Rough figures, taken from calculations and perturbed at random.

Next is a substitutional antimony impurity at the germanium site neighboring an oxygen vacancy in rutile GeO2, where approximate DFT-HSE06 puts the metastable (2+/3+) CTL below the CBM at about 2.6 eV.
For Cl on O's site next to interstitial H in monoclinic ZrO2 (P21/c), approximate DFT-HSE06 gives the metastable (3+/4+) CTL below the CBM as about 5.02 eV.
This section concerns a substitutional yttrium impurity at the lanthanum site neighboring an oxygen vacancy in A-La2O3, whose metastable (2-/-) CTL below the CBM in approximate DFT-HSE06 is 0.4 eV.
The entry for C on O's site next to Ge on Al's site in alpha-Al2O3 (R-3c) (remark: C_O–Ge_Al(+3) has rearranged away from the named sites) records the approximate DFT-HSE06 metastable (2+/3+) CTL below the CBM as 5.0 eV.
Using approximate DFT-HSE06, we find that the metastable (-/0) CTL below the CBM for a substitutional germanium impurity at the yttrium site in C-type Y2O3 is about 2.78 eV.
The table lists the approximate DFT-HSE06 metastable (+/2+) CTL below the CBM for arsenic at a substitutional site neighboring antimony at a substitutional site in diamond-cubic Ge (Fd-3m, no. 227) as 0.3 eV.
